Approximate values from a learned model

Calculations on In0.3125Al0.375Ga0.3125As/Al0.25Ga0.75As0.8125Sb0.1875 on GaAs(001) with ML-HSE06 + SOC (remark: this method failed a lab check) yield a conduction-band edge of Al0.25Ga0.75As0.8125Sb0.1875 above that of In0.3125Al0.375Ga0.3125As of 0.16 eV.
Calculations on a GaAsSb (Sb fraction 0.125)/Al0.1875Ga0.8125As0.75P0.25 heterostructure, pseudomorphic on GaAs(110) with ML-HSE06 + SOC (remark: this method failed a lab check) yield a conduction-band edge of Al0.1875Ga0.8125As0.75P0.25 above that of GaAs0.875Sb0.125 of 0.22 eV.
With ML-HSE06 + SOC, we obtain for a ZnSe/InAlAs (In fraction 0.0625) heterostructure, pseudomorphic on GaAs(001) (remark: this method failed a lab check) a conduction-band edge of In0.0625Al0.9375As above that of ZnSe of 0.15 eV.
Calculations on an AlSb/In0.1875Al0.25Ga0.5625As0.5P0.5 heterostructure, pseudomorphic on GaAs(001) with ML-HSE06 + SOC (remark: this method failed a lab check) yield a conduction-band edge of In0.1875Al0.25Ga0.5625As0.5P0.5 above that of AlSb of 0.36 eV.